These calculated values have been blurred a little, so none is exact

wurtzite AlN, nearest-neighbor pair of carbon substituting for nitrogen and a beryllium atom occupying an aluminum site by approximate HSE06 (remark: Be_Al–C_N(+6) can rearrange into a lower defect; Be_Al–C_N(+6) may not be converged; Be_Al–C_N(+4) may not be converged) → (+6/+4) level measured from the valence band maximum 0.46 eV
polar orthorhombic HfO2, complex of fluorine substituting for oxygen and a missing oxygen atom by approximate HSE06 → 0/-1 level, VBM-referenced 4.78 eV
InGaZnO4 (space group P2/m), Mg_Zn substitutional defect adjacent to the N-on-O substitution, an ordered alloy by approximate HSE06 → binding energy with the Fermi level at mid-gap 0.25 eV
α-Al2O3, substitutional yttrium on the aluminum sublattice paired with zinc substituting for aluminum by approximate HSE06 → binding energy (positive if they attract) (Y_Al(0) + Zn_Al(0) → Y_Al–Zn_Al(0)) 0.78 eV
quartz-type GeO2, Al on the Ge sublattice in the first coordination shell of Si substituting for Ge by approximate HSE06 → transition level above valence band (0/-1) 1.35 eV
HfZrO4 (space group Pc), Mg on Hf's site next to Ti on Hf's site, an ordered alloy by approximate HSE06 → complex binding energy for total charge -3 -0.07 eV
diamond-cubic Ge (space group Fd-3m), one H atom in an interstitial position directly beside one As atom in place of a host Ge atom by approximate HSE06 → pair binding energy at total charge 0 0.54 eV
2H-WSe2 (space group P63/mmc), Cl on Se's site next to Cl on Se's site by approximate HSE06 (remark: Cl_Se–Cl_Se(+2) has its parts in two layers) → E(+2/0) − E_VBM 0.82 eV
hexagonal GaN, C_Ga-Cd_Ga pair by approximate HSE06 → binding energy of the complex formed via C_Ga(+1) + Cd_Ga(0) → C_Ga–Cd_Ga(+1) 1.24 eV
fcc Ag, Ti_Ag-V_Ag pair by approximate r2SCAN → energy barrier for diffusion (excluding formation) (in all three dimensions) 1.17 eV